Output of a DFT surrogate for real and hypothetical materials:

[ML-r2SCAN meta-GGA] ZnInNb16Si6C8 (P-6, #174): predicted band gap = 0.00 eV
[ML-r2SCAN meta-GGA] La4Ge2N (P21/m): predicted band gap = 0.00 eV